Estimated by a model fitted to DFT

θ-Al2O3, Zn-on-Al substitution directly beside F occupying one O site; ML-HSE06; binding energy (positive if they attract) (F_O(+1) + Zn_Al(-1) → F_O–Zn_Al(0)): 1.07 eV
cubic Sc2O3 [Ia-3], B_Sc-Mo_Sc pair; ML-HSE06; pair binding energy at total charge -3: 0.65 eV
polar orthorhombic HfO2, interstitial Cr next to interstitial K; estimated HSE06; binding energy associated with Cr_i(-1) + K_i(+1) → Cr_i–K_i(0): 0.49 eV
low quartz (SiO2), K_Si-Li_i complex; ML-HSE06; binding energy of the neutral pair: 7.85 eV
4H-SiC, one Au atom in place of a host C atom immediately neighbouring the S-on-C substitution; ML-predicted HSE06; equilibrium binding energy at the valence band's top: -0.61 eV
romarchite (SnO), nearest-neighbour configuration of Na substituting for Sn and Nb on the Sn sublattice; ML-HSE06; binding energy (positive if they attract) (Na_Sn(-1) + Nb_Sn(+1) → Na_Sn–Nb_Sn(0)): 0.31 eV
Hf0.5Zr0.5O2 in hafnia's polar orthorhombic form, with Hf and Zr in alternate (001) planes, F on O's site next to Si on Hf's site; estimated HSE06; fixed-charge binding energy for F_O(+1) + Si_Hf(-2) → F_O–Si_Hf(-1): 0.69 eV
sinoite (Si2N2O), Be at a site normally held by Si directly beside Te on the O sublattice; ML-estimated HSE06; binding energy at E_F = mid-gap: 1.1 eV
baddeleyite (ZrO2), nearest-neighbour configuration of a single F atom replacing O and an extra Be atom between lattice sites; ML-predicted HSE06; fixed-charge binding energy (q = +3): -0.36 eV
wurtzite GaN [P63mc], nearest-neighbour configuration of the Be-on-Ga substitution and the Ga-on-N substitution; ML-estimated HSE06; fixed-charge binding energy for Be_Ga(-1) + Ga_N(+4) → Be_Ga–Ga_N(+3): 3.92 eV
diamond-cubic Ge [Fd-3m], nearest-neighbor pair of zinc at a germanium site and aluminum at a germanium site; ML-estimated HSE06; binding energy when E_F lies at the conduction band's bottom: -0.93 eV
rhombohedral LaAlO3 [R-3c], nearest-neighbour pair of the Ta_Al substitutional defect and C at an interstitial site; surrogate HSE06; fixed-charge binding energy for Ta_Al(+2) + C_i(-1) → Ta_Al–C_i(+1): 1.16 eV